Estimated by a model fitted to DFT

wurtzite GaN in P63mc, V_N-Cu_i complex
functional: ML-HSE06
remark: shallow levels aren't counted
+2/+1 level below the conduction band minimum: 0.94 eV

α-Al2O3 in R-3c, one Fe atom in place of a host Al atom next to the Fe_Al substitutional defect
functional: ML-predicted HSE06
remark: shallow levels aren't counted
-3/-4 thermodynamic level below the CBM: 0.14 eV